Q: What does ML-DFT (r2SCAN) give for Ir3Hf5 in #178?
A: The shear modulus is 50 GPa.

Task: estimate the ML model of the study of a defect (r²SCAN, against HSE06's band edges) result for Sb on Te's site in HgBe7Te8 in P-42m (remark: further charges may be stable).
Answer: defect's formation energy in mid-gap, under the growth that favours it 0.52 eV

Task: estimate the ML-hybrid DFT (HSE06) result for amorphous Ge28S72 (remark: a learned potential made the glass).
Answer: estimated gap without tail states 3.15 eV

Q: What does ML-DFT (r2SCAN) give for Ir4CdAlLa4(100) surface in #127?
A: The work function is 2.88 eV.

Task: estimate the ML-r²SCAN+rVV10 result for non-crystalline silicon tin oxynitride (Sn/(Si+Sn) = 0.13, N/(N+O) = 0.19) (remark: a learned potential made the glass).
Answer: Young's modulus 93 GPa

Q: What does ML-DFT (r2SCAN) give for MnMgO2(100) surface in #227?
A: The ionization energy is 3.54 eV.

Task: estimate the ML-hybrid DFT (HSE06) result for Zr(Y) in YOF in #14 (remark: further charges may be stable).
Answer: transition level above valence band (0/-1) 6.14 eV

Task: estimate the ML-r²SCAN+rVV10 result for the (10-1) surface of Mg(VO3)2·2H2O in P21/c (from the bulk band edges).
Answer: ionization energy 8.06 eV

Q: What does ML-hybrid DFT (HSE06) give for K4AsH in #36?
A: The estimated band gap is 1.55 eV.

Task: estimate the ML-PBEsol + spin-orbit coupling result for Au3Sn in Imm2.
Answer: phonon-limited resistivity at 300 K 15.7 μΩ cm

Task: estimate the ML-r²SCAN+rVV10 with HSE06 band edges result for Fm-3m Tl2PtCl6(110) on Fd-3m La2Zr2O7(110).
Answer: valence offset (film less substrate) -0.47 eV

Q: What does ML-DFT (r2SCAN) give for Ca3Pb2O7 in P42/mnm?
A: The formation energy is -2.13 eV/atom.

Q: What does ML-r²SCAN with HSE06 band edges give for a Hf5Si3/Si(100) Schottky contact, with Se segregated at the interface (remark: this method failed a lab check)?
A: The electron barrier is 0.27 eV.

Task: estimate the ML-r²SCAN+rVV10 with HSE06 band edges result for Pm-3m CsPbBr3(110) on R3m MoS2(0001).
Answer: valence offset (film less substrate) 0.46 eV

Q: What does ML-r²SCAN+U and HSE06 give for CrSrAgF6 in #14?
A: The electronic permittivity is 2.38.

Task: estimate the ML-DFT (r2SCAN) result for the (103) surface of Nb2CoPd in P4/mmm.
Answer: work function 4.27 eV

Task: estimate the ML-DFT (r2SCAN) result for ordered In0.5Ga5.5FePt in #160.
Answer: bulk modulus 92 GPa

Task: estimate the ML-DFT (r2SCAN) result for PdK2As2S5 in #63.
Answer: bulk modulus 17.6 GPa

Q: What does ML-r²SCAN+rVV10 give for Rb3S5 in P1?
A: The shear modulus is 7.2 GPa.

Task: estimate the ML-r²SCAN with hybrid band edges result for amorphous Er0.7Si0.3O1.65 on monolayer MoTe2 (remark: a learned potential made the glass; this method failed a lab check; 4f levels left out).
Answer: electron barrier 2.56 eV

Task: estimate the ML-DFT-PBEsol result for FeTiAsSe2 in P21/m.
Answer: bulk modulus 61 GPa

Q: What does ML-r²SCAN+rVV10 give for tetragonal YSi2(101)/rhombohedral Ba3As2O8(0001) (remark: this method failed a lab check)?
A: The work of separation is 0.69 J/m².

Q: What does ML-r²SCAN+rVV10 with HSE06 band edges give for P4/mmm FePd(100) on R-3m Sb2Te3(0001) (remark: this method failed a lab check)?
A: The electron barrier is -0.21 eV.

Q: What does ML-r²SCAN+rVV10 with HSE06 band edges give for P63/mmc V2AlC(10-10) on Pnma MoO3(100) (remark: this method failed a lab check)?
A: The electron barrier is 0.22 eV.